Learned estimates of DFT results for materials that may not exist (not calculations)

Within ML-r²SCAN, intermetallic Cu2Sm2In3 (112) (space group Cmcm) is found to have an E_vac − E_F of 3.77 eV.
the junction between K0.5Ag0.5Nb0.75Sb0.25O3 and PbZrO3, strained to SrTiO3 (001) was studied in an ML model of a dielectric-dependent hybrid+SOC (remark: this method failed a lab check), where its VBM of K0.5Ag0.5Nb0.75Sb0.25O3 relative to PbZrO3 equals -0.76 eV.